These calculated values have been blurred a little, so none is exact

At the approximate DFT-HSE06 level, Ca on Hf's site next to Zr on Hf's site in monoclinic HfO2 (P21/c) (remark: the host may rearrange around Ca_Hf–Zr_Hf(0)) shows a (0/2−) charge transition level above the VBM of 1.13 eV.